Estimated by a model fitted to DFT

Compound, Space group, System, Method, Result
zinc-blende GaSb, -, Lu_int with charge +3, ML-r2SCAN, migration barrier 1.34 eV
NiSi, -, "Cu substituting Si and migrating via a Si vacancy, orthorhombic", ML-estimated r2SCAN, migration barrier 1.63 eV
CaF2, -, "+1 state of Br(i), fluorite-type", estimated r2SCAN, rate-limiting migration barrier 1.09 eV
germanium, -, interstitial Ti atoms [0], ML-r2SCAN, migration enthalpy 1.2 eV
zinc-blende GaP, -, interstitial Pd atoms carrying total charge 0, surrogate r2SCAN, migration energy 0.51 eV
CdTe, F-43m, "Mn migration by the interstitial mechanism, zinc-blende, charge +1", surrogate r2SCAN, kinetic barrier to long-range diffusion 0.43 eV
SrTiO3, I4/mcm, "H migration by the interstitial mechanism, tetragonal, charge -1", ML-estimated r2SCAN, long-range migration barrier 0.91 eV
MgO, Fm-3m, "mobile interstitial Sn carrying total charge 0, rock-salt", surrogate r2SCAN, energy barrier for diffusion (excluding formation) 0.62 eV
zinc-blende GaAs, -, Y atom at an interstitial site in the +1 charge state, ML-predicted r2SCAN, migration barrier 1.43 eV
SiC, F-43m, "interstitial S diffusion, 3C, charge -2", surrogate r2SCAN, energy barrier for diffusion (excluding formation) 1.82 eV
monoclinic ZrO2, -, Al atom at an interstitial site with charge -1, estimated HSE06, rate-limiting migration barrier 2.13 eV
YOF, R-3m, "interstitial Pt atoms, q = +2, rhombohedral", ML-estimated r2SCAN, rate-limiting migration barrier 2.08 eV